Within ML-r2SCAN+rVV10, ZnSnSbAs in Cc is found to have a predicted derivative of the smallest direct gap with respect to ln V of -4.77 eV.
Within ML-r2SCAN meta-GGA, Ca3YbSbS2O13 in P321 is found to have a predicted derivative of the smallest direct gap with respect to ln V of -1.30 eV.
SmAsS3 in Pnma was studied in ML-r2SCAN+rVV10 (remark: 4f levels left out), where its predicted derivative of the smallest direct gap with respect to ln V equals -0.03 eV.
Sr3SnSe4 in P4/mmm was studied in ML-r2SCAN+rVV10, where its predicted derivative of the smallest direct gap with respect to ln V equals 2.35 eV.
Pb3CrO6 in Cmc21 was studied in ML-r2SCAN+U, where its predicted derivative of the smallest direct gap with respect to ln V equals 3.37 eV.
Within ML-r2SCAN meta-GGA, Mg2CoH4 in Cmcm is found to have a predicted derivative of the smallest direct gap with respect to ln V of -0.55 eV.
Nb3V6Cd9NiMo2O34 in P2 was studied in ML-r2SCAN+U, where its predicted derivative of the smallest direct gap with respect to ln V equals 1.25 eV.
Within ML-r2SCAN meta-GGA, RbAg3S2 in Fd-3m is found to have a predicted derivative of the smallest direct gap with respect to ln V of -1.14 eV.
Within ML-r2SCAN+rVV10, Pr4H4CoN2O6V2 in C2/c (remark: 4f levels left out) is found to have a predicted derivative of the smallest direct gap with respect to ln V of 1.19 eV.
Within ML-r2SCAN meta-GGA, LiTaSiO5 in P21/c is found to have a predicted derivative of the smallest direct gap with respect to ln V of -2.40 eV.
SnOS in P21/m was studied in ML-r2SCAN+rVV10, where its predicted derivative of the smallest direct gap with respect to ln V equals 0.27 eV.
BaSrCaTeO6 in F-43m was studied in ML-r2SCAN meta-GGA, where its predicted derivative of the smallest direct gap with respect to ln V equals -8.85 eV.
Within ML-r2SCAN meta-GGA, Ba3Y3Mn2AgS10 in P1 is found to have a predicted derivative of the smallest direct gap with respect to ln V of 3.04 eV.
Within ML-r2SCAN+rVV10, Li4Mg2Bi2Se in P-3m1 is found to have a predicted derivative of the smallest direct gap with respect to ln V of -2.02 eV.
ZrRuO4 in I41/amd was studied in ML-r2SCAN+U, where its predicted derivative of the smallest direct gap with respect to ln V equals 0.27 eV.
Ba4Sr2Sn5O15 in P1 was studied in ML-r2SCAN+U, where its predicted derivative of the smallest direct gap with respect to ln V equals -4.20 eV.